Surrogate-model predictions

estimated HSE06 predicts that the Sc-C pair (Sc_Al–C_Al) in corundum (aluminium oxide) has an E_bind (C_Al²⁺ + Sc_Al⁰ ⇌ (C_Al–Sc_Al)²⁺, energy released on pairing) of 0.66 eV.